Predictions of a model fitted to DFT for known or invented materials (not simulated directly).

Ca1 K1 O4 V1 (Pnma) was studied in ML-r2SCAN shifted to the HSE06 gap, where its static refractive index n(0) equals 1.84.

In1 Nb1 O12 P2 Se1 (P-1) was studied in ML-r2SCAN shifted to the HSE06 gap, where its static refractive index n(0) equals 1.76.

LiMg(SO4)P (P-1) was studied in ML-r2SCAN shifted to the HSE06 gap, where its static refractive index n(0) equals 1.67.

Within ML-r2SCAN+rVV10 shifted to the HSE06 gap, Ca2 Cs2 Pu1 S6 (C2/m) is found to have a static refractive index n(0) of 2.22.

Ba4 O1 P2 (I4/mmm) was studied in ML-r2SCAN+rVV10 shifted to the HSE06 gap, where its static refractive index n(0) equals 2.67.

InH18C23N6O6 (R-3m) was studied in ML-r2SCAN+rVV10 shifted to the HSE06 gap, where its static refractive index n(0) equals 1.82.

Within ML-r2SCAN shifted to the HSE06 gap, Cr1 Cs1 H6 Na2 (Pnnm) is found to have a static refractive index n(0) of 1.71.

Br3 I1 Mg2 (P-3) was studied in ML-r2SCAN+rVV10 shifted to the HSE06 gap, where its static refractive index n(0) equals 1.89.